Approximate values from a learned model for possibly hypothetical materials (not calculations)

1. amorphous SiLuON (33.1 at.% Si, 5.8 at.% Lu, 33.6 at.% O and 27.5 at.% N): ML-r2SCAN+rVV10 (remark: a learned potential made the glass) volumetric mass density 3.71 g/cm3
2. trigonal Mg$_{6}$Mn$_{2}$FeO$_{11}$ [P$\bar{3}$, trigonal]: ML-r2SCAN+U valence-band hole effective mass 13.1 mₑ
3. CuBSe$_{2}$(110) with a Mg$_{4}$Ta$_{2}$O$_{9}$(0001) overlayer: ML-r2SCAN+rVV10 with HSE06 band edges VBM of Mg$_{4}$Ta$_{2}$O$_{9}$ relative to CuBSe$_{2}$ -0.74 eV
4. orthorhombic B$_{3}$SbIr$_{4}$Se$_{4}$S$_{8}$ [Pnma, orthorhombic]: ML-DFT (r2SCAN) ε$_{∞}$ (r2SCAN) 11.6
5. orthorhombic lithium uranate(110) slab [Pbam, orthorhombic], from the bulk band edges: ML-DFT (r2SCAN) ionization energy 6.16 eV
6. triclinic Zn$_{2}$CoGe$_{3}$W$_{6}$O$_{25}$(011) slab [P1, triclinic], from the bulk band edges: ML-hybrid DFT (HSE06) ionization energy 6.94 eV
7. trigonal Co$_{2}$AlSn$_{2}$ [P$\bar{3}$m1, trigonal]: ML-DFT (r2SCAN) bulk resistivity at room temperature 13.2 micro-ohm cm
8. amorphous bismuth niobium oxide (Bi$_{0.62}$Nb$_{0.38}$O$_{1.88}$): ML-r2SCAN+rVV10 (remark: a learned potential made the glass) per-atom formation energy -2.06 eV/atom
9. a-La$_{2}$Sr$_{2}$O$_{5}$–1L WSe$_{2}$ interface: ML-r2SCAN with hybrid band edges (remark: a learned potential made the glass; this method failed a lab check) ΔE$_{c}$ (La$_{2}$Sr$_{2}$O$_{5}$ relative to WSe$_{2}$) 2.82 eV
10. GaAsSb (Sb content 31.25%)/Hg$_{0.375}$Zn$_{0.625}$S$_{0.0625}$Se$_{0.9375}$ heterojunction, strained to In$_{0.4375}$Al$_{0.5625}$As (110): ML-HSE06 + spin-orbit coupling (remark: this method failed a lab check) VBM of GaAs$_{0.6875}$Sb$_{0.3125}$ relative to Hg$_{0.375}$Zn$_{0.625}$S$_{0.0625}$Se$_{0.9375}$ 0.91 eV
11. tetragonal Ti$_{2}$Ta$_{18}$Pd$_{3}$Cd(001) slab [P4mm, tetragonal]: ML-DFT (r2SCAN) energy of fluorine adsorption with the regularized-restored SCAN (r²SCAN) functional -1.11 eV
12. monoclinic Ba$_{2}$Sr$_{4}$Nd$_{2}$Ta$_{3}$RhO$_{18}$ [P2$_{1}$, monoclinic], (Rh_Ta + Ta_Rh) defect complex, charge: 0: ML-DFT (r2SCAN) formation energy of a close antisite pair 0.27 eV